formula  symmetry  case  theory  tunnelling percent of conductivity
Sm3NbB16S3O6  Pna2_1, no. 33  at 300 K  ML-r²SCAN+U  5.4
CaZnP2O7  P-1  at 300 K  ML-r2SCAN meta-GGA  23.0
Na2HfAs2Pd3S9  P2  at 300 K  ML-r2SCAN meta-GGA  20.7
Ba2CaAl4Ga2O12  Imm2, no. 44  at 300 K  ML-r2SCAN meta-GGA  14.2
Al7Zn3Cd2AgS16  I-42m  at 300 K  ML-r2SCAN meta-GGA  6.4
CdIn4Sb4Se  R3m, no. 160  at 300 K  ML-r²SCAN+rVV10  1.4
RuI3  C2/m  at 300 K  ML-r²SCAN+rVV10  1.6
distrontium ruthenate  P2_1/c, no. 14  at 300 K  ML-r²SCAN+U  14.4
Ga6RhO12  R-3  at 300 K  ML-r2SCAN meta-GGA  20.6
Sr2Mg2ZrSnO8  P-1, no. 2  at 300 K  ML-r2SCAN meta-GGA  15.9
MgSiAs2C3  Cmce, no. 64  at 300 K  ML-r2SCAN meta-GGA  2.1
NaGaF4  P2_1/c, no. 14  at 300 K  ML-r²SCAN+U  29.7
Tl2V3Au2Cl15  P-1  at 300 K  ML-r²SCAN+rVV10  42.9
LaPdSbO6  P312, no. 149  at 300 K  ML-r2SCAN meta-GGA  2.2
Cu3SbS3  R3c, no. 161  at 300 K  ML-r2SCAN meta-GGA  14.8
K2Mo6VCl18  R-3, no. 148  at 300 K  ML-r²SCAN+U  32.5
melilite-type Ba2ZnGe2O7  -  at 300 K  ML-r2SCAN meta-GGA  15.6
AlCr2SeS3  Imm2  at 300 K  ML-r2SCAN meta-GGA  1.1
Sr3Al3TaSn2O14  P321  at 300 K  ML-r2SCAN meta-GGA  23.6
Ba6CaHf(BO3)6  R-3, no. 148  at 300 K  ML-r2SCAN meta-GGA  21.4
AlZnGaSe2S2  P-1  at 300 K  ML-r²SCAN+rVV10  0.6
SnHPO3  Cc  at 300 K  ML-r²SCAN+rVV10  11.5
KTbPdO3  C222_1, no. 20  at 300 K  ML-r2SCAN meta-GGA  7.5
Mg2Ge3O8  C2/m, no. 12  at 300 K  ML-r2SCAN meta-GGA  2.2
Cs2Te2  P6_3/mmc, no. 194  at 300 K  ML-r²SCAN+rVV10  16.4
KBi3O4I2  Amm2, no. 38  at 300 K  ML-r2SCAN meta-GGA  12.0
Sc4S3O3  P3, no. 143  at 300 K  ML-r²SCAN+rVV10  12.2
Sr5CaSi3  Pnma, no. 62  at 300 K  ML-r2SCAN meta-GGA  20.0
Cd2ZnS2Se  Cmc2_1, no. 36  at 300 K  ML-r²SCAN+rVV10  1.8
CaCeN2  P6_3/mmc, no. 194  at 300 K  ML-r2SCAN meta-GGA  4.4
iron orthoniobate  C222_1, no. 20  at 300 K  ML-r²SCAN+U  12.9
Er2MgSe4  Fd-3m  at 300 K  ML-r2SCAN meta-GGA  3.8